Estimated by a model fitted to DFT

formula & method & remark & work of separation [J/m²] \\
\hline
film of aluminum(111) on zinc metatitanate (10−14) (ilmenite type) & surrogate r²SCAN+rVV10 & this method failed a lab check: a work of adhesion's change between two substrates & 1.27 \\
Pm-3m YbPd(110) on Fm-3m Li2S(110) & surrogate r²SCAN+rVV10 & this method failed a lab check: work of separation & 0.92 \\
P63/mmc Be(0001) on I41/a BaWO4(001) & surrogate r²SCAN+rVV10 & this method failed a lab check: work of separation & 0.53 \\
P4/mmm MnPt(001) on Pm-3m ScPd3(111) & surrogate r²SCAN+rVV10 & - & 3.42 \\
Cmcm ZrSi2(001) on P42/nmc ZrO2(001) & surrogate r²SCAN+rVV10 & this method failed a lab check: work of separation & 1.5 \\
trigonal silica(10-10) with a face-centered cubic platinum(110) overlayer & surrogate r²SCAN+rVV10 & this method failed a lab check: work of separation & 2.32 \\
cubic barium fluoride (110) with a pyrochlore-type lanthanum zirconate (110) overlayer & surrogate r²SCAN+rVV10 & - & 0.64 \\
orthorhombic RuGa2(111) with a monoclinic alumina(100) overlayer & surrogate r²SCAN+rVV10 & - & 0.48 \\
tetragonal niobium arsenide (001) with a cubic BaNbO3(110) overlayer & surrogate r²SCAN+rVV10 & - & 2.53 \\
C2/m CuAl(001) on R-3m KPrS2(10-14) & surrogate r²SCAN+rVV10 & this method failed a lab check: work of separation & 1.05 \\
film of yttrium(0001) on lanthanum phosphate (010) (monazite type) & surrogate r²SCAN+rVV10 & this method failed a lab check: a work of adhesion's change between two substrates & 0.98 \\
I-43d Cu15Si4(110) on Fd-3m ScNi2(110) & surrogate r²SCAN+rVV10 & - & 4 \\